Rough figures, taken from calculations and perturbed at random

- c-In2O3, Hf-on-In substitution directly beside interstitial O: approximate HSE06 charge transition level (+1/-1) below the conduction band minimum 0.39 eV
- bulk hexagonal BN, complex of a N_B substitution and a vacancy on the B site: approximate HSE06 (remark: the host may rearrange around N_B–v_B(-3); N_B–v_B(-3) may not be converged) E_C − ε(-2/-3) 0.41 eV
- 2H-MoS2 (space group P63/mmc), complex of O at a S site and a H interstitial: approximate HSE06 complex binding energy, O_S(0) + H_i(0) → O_S–H_i(0) 0.74 eV
- wurtzite AlN, nearest-neighbour configuration of a vacancy on the Al sublattice and Be occupying one Al site: approximate HSE06 (remark: Be_Al–v_Al can rearrange into a lower defect) E(-1/-2) − E_VBM 2.24 eV
- zinc-blende GaP, diffusing F interstitials with charge -1: approximate r2SCAN migration barrier (in all three dimensions) 0.94 eV
- C (space group Fd-3m), arsenic substituting for carbon next to boron replacing a carbon atom: approximate HSE06 reaction energy gain for As_C(+1) + B_C(-1) → As_C–B_C(0) 1.03 eV
- ZrO2 (space group P21/c), -5 state of In_Zr–V_Zr pair, monoclinic: approximate r2SCAN (remark: The guest and the vacancy have formal charges of one sign, so they may repel, and be kept together only by the definition) hopping barrier for long-range diffusion (along [0 0 1]) 1.77 eV
- zinc-blende GaAs, S in place of one As atom next to Si on the Ga site: approximate HSE06 complex binding energy, S_As(+1) + Si_Ga(+1) + 2 e⁻ → S_As–Si_Ga(0) 0.21 eV
- ferroelectric orthorhombic HfO2, nearest-neighbour configuration of a single Al atom replacing Hf and a single Ti atom replacing Hf: approximate HSE06 (remark: Al_Hf–Ti_Hf(-8) may not be converged; some electrons of Al_Hf–Ti_Hf(-8) may be the host's own) pair binding energy (Al_Hf(-1) + Ti_Hf(-2) + 5 e⁻ → Al_Hf–Ti_Hf(-8)) 0.2 eV
- θ-Al2O3, nearest-neighbour configuration of a single N atom replacing O and the O vacancy: approximate HSE06 (remark: a lower state of N_O–v_O(+2) may be missing) transition level above valence band (+2/+1) 0.94 eV
- 4H-SiC, O on the C sublattice and Ga on the Si sublattice on neighbouring sites: approximate HSE06 binding energy of the 0 complex 1.14 eV
- rutile SnO2, Zr(Sn) diffusing via V(Sn) in the -4 charge state: approximate r2SCAN rate-limiting migration barrier (in all three dimensions) 3.62 eV
- beta-Si3N4, nearest-neighbor pair of magnesium at a silicon site and substitutional boron on the silicon sublattice: approximate HSE06 binding energy of the pair in charge state -2 0.14 eV
- alpha-GaN, C atom occupying a N site next to Sn on the Ga site: approximate HSE06 binding energy in the neutral charge state 2.88 eV
- ZnS (space group F-43m), interstitial Ta diffusion, zinc-blende, charge +2, unpaired electrons: 3: approximate HSE06 (remark: If the spin changes on the way, to 1 unpaired electrons, the barrier in r2SCAN could be as low as 1.21 eV; If the spin changes on the way, to 1 unpaired electrons, the barrier in HSE06 could be as low as 1.48 eV) migration barrier (in all three dimensions) 1.43 eV
- HfZrO4 (space group Pc), Ti on the Hf sublattice in the first coordination shell of C occupying one O site, an ordered alloy: approximate HSE06 E(+2/-2) − E_VBM 3.44 eV
- hafnon, HfSiO4, substitutional P on the Si site next to a single Y atom replacing Hf: approximate HSE06 transition level below conduction band (0/-2) 0.85 eV
- LaAlO3 (space group R-3c), Ni(i) carrying total charge +2, rhombohedral: approximate r2SCAN (remark: At the highest saddle the closed shell isn't the lowest electronic state; If the spin changes on the way, to 2 unpaired electrons, the barrier in r2SCAN could be as low as 2.36 eV; If the spin changes on the way, to 2 unpaired electrons, the barrier in HSE06 could be as low as 2.08 eV) migration barrier (along [1 2 -1]) 3.02 eV
- CdTe (space group F-43m), interstitial Co atom, q = +2, zinc-blende, unpaired electrons: 3: approximate r2SCAN migration barrier (in all three dimensions) 1 eV
- sinoite (Si2N2O), N vacancy: approximate HSE06 (remark: v_N can rearrange into a lower defect; at or just beyond a band edge in HSE06) -2/-3 charge-state transition energy above the VBM 6.85 eV
- crystalline InGaZnO4, with Ga and Zn ordered in rows, nearest-neighbor pair of the In vacancy and Sn in place of one In atom: approximate HSE06 (remark: Sn_In–v_In(+2) can rearrange into a lower defect; the host may rearrange around Sn_In–v_In(+2); a lower state of Sn_In–v_In(+2) may be missing; the host may rearrange around v_In(0)) pair binding energy for a Fermi level at the valence band's top 0.78 eV
- SrTiO3, interstitially diffusing N with charge +3, tetragonal: approximate r2SCAN energy barrier for diffusion (excluding formation) (within the (0 0 1) plane) 0.68 eV
- GaSb (space group F-43m), aluminum hopping via vacancies, zinc-blende, on Ga's site, paired with a vacancy of Ga, charge -3: approximate HSE06 energy barrier for diffusion (excluding formation) (in all three dimensions) 1.43 eV
- SiGe, ordered as zinc blende (the real alloy is random), nearest-neighbour configuration of As substituting for Si and C substituting for Si: approximate HSE06 (remark: As_Si–C_Si(+1) can rearrange into a lower defect; C_Si(0) can rearrange into a lower defect) pair binding energy for a Fermi level at the valence band's top -0.25 eV
- Ru (space group P63/mmc), Ga_Ru-V_Ru pair, hcp: approximate r2SCAN long-range migration barrier (in all three dimensions) 2.12 eV
- ZnSe (space group F-43m), La migration by the interstitial mechanism, zinc-blende, charge +3: approximate HSE06 diffusion barrier (in all three dimensions) 0.21 eV
- BAs (space group F-43m), Al migration by the interstitial mechanism, zinc-blende, charge +1: approximate HSE06 (remark: In r2SCAN a form with the displaced host atom further from the guest, or the host further rearranged, lies up to 0.7 eV below the lowest compact form) rate-limiting migration barrier (in all three dimensions) 1.34 eV
- ZrN (space group Fm-3m), vacancy-mediated Pt_Zr (V_Zr partner), rock-salt: approximate r2SCAN migration barrier (in all three dimensions) 2.86 eV
- zincite (ZnO), In_Zn-Li_Zn pair: approximate HSE06 (remark: Li_Zn probably holds its hole too weakly here) fixed-charge binding energy for In_Zn(+1) + Li_Zn(-1) → In_Zn–Li_Zn(0) 0.43 eV
- periclase (MgO), Al on Mg's site next to a vacancy of Mg: approximate HSE06 binding energy for Al_Mg(+1) + v_Mg(-1) → Al_Mg–v_Mg(0) 0.74 eV
- α-quartz SiO2 (space group P3221), nearest-neighbor pair of substitutional phosphorus on the silicon sublattice and fluorine in place of one oxygen atom: approximate HSE06 (remark: F_O–P_Si(+2) may not be converged) binding energy (positive if they attract) (F_O(+1) + P_Si(+1) → F_O–P_Si(+2)) -1.25 eV
- ZnTe (space group F-43m), migration of interstitial aluminum, zinc-blende, charge +3: approximate r2SCAN (remark: In r2SCAN a form with the displaced host atom further from the guest, or the host further rearranged, lies up to 0.5 eV below the lowest compact form) diffusion barrier (in all three dimensions) 0.89 eV